Crystal & Symmetry & Case & Method & Remark & Result \\
\hline
BaFNO$_{3}$ & P2$_{1}$/c, #14 & (1 1 $\bar{3}$) slab, from the bulk band edges & ML-DFT (r2SCAN) & - & ionization potential (IP) 7.2 eV \\
glassy Zr$_{0.65}$Ca$_{0.28}$Al$_{0.07}$O$_{x}$N$_{y}$ (N/(N+O) = 0.06) & - & - & ML-r²SCAN+rVV10 & a learned potential made the glass & energy of formation -3.4 eV atom⁻¹ \\
interface of YScO$_{3}$ with SrTiO$_{3}$ on Ba$_{0.5}$Sr$_{0.5}$TiO$_{3}$(001) & - & - & an ML model of a dielectric-dependent hybrid + spin-orbit coupling & this method failed a lab check & conduction band offset (SrTiO$_{3}$ relative to YScO$_{3}$) -3.0 eV \\
Ge$_{4}$Ti$_{5}$ & Pnma, #62 & - & ML-DFT (r2SCAN) & - & bulk modulus B 137 GPa \\
MoTa deposited on a-ZrO$_{2}$ & - & - & ML-DFT (r2SCAN) & a learned potential made the glass; this method failed a lab check & effective work function 4.0 eV \\
BiIrO$_{6}$Sc & Pmmm, #47 & - & ML-DFT (r2SCAN) & - & average linear thermal expansion coefficient at 300 K 6 ×10⁻⁶ K⁻¹ \\
NbPdTi$_{2}$ & P4/mmm, #123 & - & ML-r²SCAN+rVV10 & - & estimated VBM–CBM gap 0.0 eV \\
K7NaY21Lu3O40 & Pnma & - & ML-DFT (r2SCAN) & - & enthalpy of formation -3.5 eV atom⁻¹ \\
CaGa$_{6}$Rh & P4/mmm, #123 & - & ML-DFT (r2SCAN) & - & ħω_p 5.6 eV \\
BiSeY$_{2}$ & R$\bar{3}$m, #166 & - & ML-r²SCAN+rVV10 & - & estimated VBM–CBM gap 0.0 eV \\
Ga2S3 & P21/c & (100) surface, from the bulk band edges & ML-hybrid DFT (HSE06) & - & ionization potential (IP) 6.9 eV \\
glassy B$_{0.5}$Sc$_{0.39}$La$_{0.11}$O$_{1.5}$ & - & - & ML-r²SCAN+rVV10 & a learned potential made the glass & mass density (ρ) 3.5 g cm⁻³ \\
CGeZr$_{2}$ & P6$_{3}$/mmc, #194 & (0001) slab & ML-DFT (r2SCAN) & - & specific surface energy 2.2 J/m² \\
TlHf3Sb5 & P6/mmm & - & ML-r²SCAN+rVV10 & - & bulk modulus B 42 GPa \\
H$_{2}$HfO$_{6}$Te & P1, #1 & - & ML-r²SCAN+U & - & average linear thermal expansion coefficient at 300 K 8 ×10⁻⁶ K⁻¹ \\
K6Ir2O9 & R3c & - & ML-DFT (r2SCAN) & - & bulk modulus B 30 GPa \\